Surrogate-model predictions for possibly hypothetical materials (not simulated directly)

With ML-HSE06 with spin–orbit coupling, we obtain for the junction between GaAsSb (Sb fraction 0.4375) and Al0.4375Ga0.5625As0.4375Sb0.5625, (001) orientation, at the in-plane lattice constant of GaAs (remark: this method failed a lab check) a band offset VBM(GaAs0.5625Sb0.4375) − VBM(Al0.4375Ga0.5625As0.4375Sb0.5625) of 0.06 eV.